However they are worded, all statements below give machine-learned estimates of the named method's results, not calculations or measurements. Some random noise has been added.

For Cu occupying one Ga site in the first coordination shell of the Mn interstitial in zinc-blende GaAs, the ML-predicted HSE06 pair binding strength (energy by which the neutral pair lies below its separate neutral constituents) is 1.9 eV.
In the ML-predicted r2SCAN description of the Sc interstitial located at the Si(111)/TaRu boundary (remark: an idealized interface), the segregation energy (final minus initial energy as the dopant leaves the semiconductor interior for the best interface site) is -2.89 eV.
At the ML-predicted r2SCAN+rVV10 level, the work of separation (relaxed separated slabs minus the joined interface, per unit area, with the impurity on its preferred side) for Ag(001) bonded to SiO2(0001) (quartz structure) with Mn at an areal density of 9.7 nm^-2 in between (remark: this method failed a lab check: a work of adhesion's change between two substrates) is 0.34 J/m².
When the N interstitial at the interface of Si(001) with an overlayer of Ga (remark: an idealized interface) is treated with ML-predicted r2SCAN, the solute segregation energy (energy with the dopant at its preferred interface site less that with it in the semiconductor) is -1.7 eV.
ML-predicted r2SCAN+rVV10 work of separation for the Ag(111)/TiSi2(111) (C49 structure) boundary decorated with F at an areal density of 12.6 nm^-2 (remark: this method has passed no lab check, and failed one on pairs that react): 0.9 J/m².
Checked the ML-predicted r2SCAN relaxed separation work (lower of the values for leaving the impurity on the film or on the substrate) for RuAl(110)/Mo2C(111) (ζ-Fe2N structure) with H at a dose of 4.8e14 cm^-2 between film and substrate (remark: not checked against measurements) and got 2.5 J/m2.
When the nearest-neighbour pair of substitutional F on the S site and an adsorbed Co atom in monolayer MoS2 is treated with ML-predicted HSE06, the pairing energy (isolated neutral defects minus neutral pair, positive if bound) is 1.5 eV.
ML-predicted HSE06 puts the defect binding energy (pair and separate parts all uncharged, positive means bound) for the nearest-neighbour configuration of P substituting for N and Ca at a site normally held by Ga in GaN at -0.3 eV.
Based on ML-predicted HSE06, the pair binding energy (energy of the isolated neutral defects minus that of the neutral pair) for the 1NN complex of a single Cu interstitial with an interstitial Nb atom in InP (F-43m) is estimated at 0.37 eV.
With the ML-predicted HSE06 functional, the neutral-pair binding energy for the defect formed when a single O vacancy captures B at an interstitial site in BeO (P63mc) works out to 2.45 eV.
Going by ML-predicted HSE06, the defect binding energy (pair and separate parts all uncharged, positive means bound) for H at an interstitial site next to the Ti interstitial in ZnO (P63mc) should be 1.3 eV.
With exchange and correlation described by ML-predicted HSE06, the pair binding energy (neutral charge states, negative if unbound) for one H atom in place of a host N atom immediately neighbouring the La-on-Al substitution in AlN is 1.8 eV.
This section concerns one Ni atom in an interstitial position immediately neighbouring the V_Hf defect in HfSiO4 (I41/amd), whose binding energy (drop in energy from two distant neutral defects to one neutral pair) in ML-predicted HSE06 is about 10.69 eV.
The short answer is that the ML-predicted r2SCAN dopant segregation energy for the Al interstitial at the boundary between Si(110) and a film of HfGe (remark: an idealized interface) is about -2.8 eV.
Checked the ML-predicted HSE06 defect-pair binding energy for the first-neighbour pair formed by S at a site normally held by O and N at a site normally held by O in anatase TiO2 (remark: all defects neutral) and got about 0.3 eV.
Q: What is the ML-predicted r2SCAN+rVV10 relaxed separation work (lower of the values for leaving the impurity on the film or on the substrate) for the Ag(001)/Ti2N(101) (anti-rutile structure) stack with Ti at a dose of 8.2e14 cm^-2 between the layers (remark: this method has passed no lab check, and failed one on pairs that react)? A: 3.16 J/m².
